# Predictions of a model fitted to DFT for possibly hypothetical materials (not first-principles results)

ML-r2SCAN run on Sr₃Al₁₁ in Immm, #71, neutral point defect V_Sr, Sr-rich finished: formation energy = 2.36 eV
ML-r2SCAN run on Zr2NbVAuN2 in P4/mmm finished: bulk modulus = 204 GPa
ML-r2SCAN run on Ni₀.₅₈Zr₀.₂₄Si₀.₁₁Ti₀.₀₇ glass (remark: a learned potential made the glass; the modulus is about 15% above a fully relaxed glass's) finished: Young's modulus = 120 GPa
ML-r2SCAN run on Ti2Be2PoO8 in P21 finished: formation energy = -2.67 eV per atom
ML-r²SCAN+rVV10 run on Ti₀.₄Ta₀.₃₄Te₀.₁₃Ge₀.₁₃O₂.₁₇ glass (remark: a learned potential made the glass) finished: density = 5.60 g/cm³
ML-DD-RSH-CAM run on C₁₂H₁₀MgO₅S in C2/c, #15, point defect N_O (remark: further charges may be stable) finished: transition level above valence band (0/-1) = 2.82 eV
ML-r2SCAN run on Ag₄InGeSb₂ in P2/m, #10 finished: plasma frequency = 6.13 eV
ML-r²SCAN+rVV10 run on amorphous Zr54W31Ta10Lu5 oxide (remark: a learned potential made the glass) finished: density = 6.10 g/cm³
ML-r²SCAN, quasi-harmonic to first order run on Ti₃FAu₂ in P3̄m1, #164 finished: mean linear thermal expansion at 300 K by r2SCAN = 12.1 10⁻⁶/K
ML-r²SCAN+rVV10 run on Cs₂CuScCl₆ in Fm3̄m, #225 finished: formation energy = -2.14 eV per atom
an ML model of a dielectric-dependent hybrid + spin-orbit coupling run on NaTaO₃/CaHfO₃ interface, (001) orientation, at the in-plane lattice constant of LSAT (remark: this method failed a lab check) finished: hole barrier from the first layer into the second = -0.07 eV
an ML model of the study of adsorption in HSE06 (starting from r²SCAN's structures) run on (0001) Ti₄Al₂CN surface in P3̄m1, #164 finished: adsorption energy of H by HSE06 = -1.62 eV
ML-r²SCAN and HSE06 run on melanothallite (Cu₂OCl₂) finished: static dielectric constant = 5.92
ML-r²SCAN+rVV10 run on Ba₂Ag₁₅Al₂ in R3̄m, #166, neutral point defect V_Ag, Ag-rich finished: formation energy = 0.61 eV
ML-HSE06 + spin-orbit coupling run on InGaAs (56.25% In)/InGaP (37.5% In) interface, (001) orientation, at the in-plane lattice constant of In₀.₃₇₅Al₀.₆₂₅As (remark: this method failed a lab check) finished: hole barrier from the first layer into the second = 0.31 eV
ML-r²SCAN+U run on Ca₂NiWO₆ in Fm3̄m, #225, at 300 K finished: isotopically pure lattice thermal conductivity = 3.7 W/(m K)